| compound | method | remark | work of interfacial separation [J/m2] |
|---|---|---|---|
| Im-3m Na(110) on C2/m MgMoO4(110) | ML-r2SCAN+rVV10 | this method failed a lab check | 0.59 |